Machine-learning estimates, not calculations

Within surrogate r²SCAN+rVV10, hexagonal Cr2AlC(0001) covered by tetragonal Pa(101) is found to have a work of separation per unit area of 4.64 J m⁻².